These calculated values have been blurred a little, so none is exact.

For crystalline WYC2 on amorphous Al2O3 (remark: a learned potential made the glass), we find the approximate r2SCAN unrelaxed Wad to be 3.00 J/m2.
Question: For F in Ag at 850 K, what is the lowest site segregation energy ΔE_seg in approximate r2SCAN? Answer: -1.07 eV.
Entry for R-3c Al2O3(0001) on Fm-3m PbS(111): approximate r2SCAN+rVV10 with HSE06 band edges valence band offset of Al2O3 with respect to PbS = -4.6 eV.
Here the (4-/5-) defect level above the top of the valence band for a Ta_Hf center in o-HfO2 (Pca2_1) (remark: some electrons of Ta_Hf(-4) may be the host's own; some electrons of Ta_Hf(-5) may be the host's own; Ta_Hf(-5) may not be converged) is given by approximate HSE06 as about 5.67 eV.
Within approximate r2SCAN, the energy of segregation from the germanium interior to the interface for substitutional S on Ge or Si sites at the Si0.5Ge0.5/Ge(001) interface (0.78·10¹⁴ at./cm²) (remark: the alloy is an ordered stand-in) comes to -0.16 eV.
Here the conduction band offset of AlN with respect to GaN for the AlN-on-GaN(0001) heterointerface is given by approximate HSE06 as about 1.4 eV.
Note on the Zr (0001)/ML GaTe junction (remark: the sheet didn't stay whole; this method failed a lab check: a barrier's change between two contacts, against spectra): p-type Schottky barrier with approximate r2SCAN+rVV10 with HSE06 band edges is 0.5 eV.
Question: For hafnium hopping between interstitial positions in ZnO (P6_3mc, wurtzite, charge state +4), what is the barrier to migration along the (0 0 1) plane in approximate r2SCAN? Answer: about 1.95 eV.
The approximate HSE06 value of the ΔE_seg (Si0.5Ge0.5 bulk → interface) for Cu as an interstitial at the interface of Si0.5Ge0.5 on Si(111) (1.95×10¹⁴ per cm²) (remark: another sort of site lies lower; the alloy is an ordered stand-in) is about -0.20 eV.
If approximate r2SCAN is used for nitrogen hopping between interstitial positions in ZrO2 (P4_2/nmc, tetragonal, charge state +3) (remark: The lowest form's or the saddle's largest moves, in the smaller cell and then in HSE06, add up to over 0.8 Å, so HSE06's value is less sure), the resulting migration barrier in all three dimensions is about 0.76 eV.
For a vertical PtSeTe/WTeSe heterostructure of monolayers, the conduction band offset of PtSeTe with respect to WTeSe expected from approximate r2SCAN+rVV10 with HSE06 band edges is 0.36 eV.
The conduction band offset of Mo0.25W0.75S2 with respect to ZrSSe that approximate r2SCAN+rVV10 with HSE06 band edges assigns to a vertical MoxW1−xS2 (x = 0.25)/ZrSSe heterostructure of monolayers is 1.0 eV.
With approximate r2SCAN, the ΔE_seg (Si0.75Ge0.25 bulk → interface) for the Si0.75Ge0.25/Si(001) heterostructure with an interfacial Ge or Si atom replaced by S (1.69·10¹⁴ at./cm²) (remark: the alloy is an ordered stand-in) is about 0.00 eV.
Based on approximate r2SCAN, the minimum energy found with respect to the nearest pair for charge -1 and defect–defect distance 4.14 Å for the V_O-V_Al complex in rhombohedral AlLaO3 is estimated at about 0.90 eV.
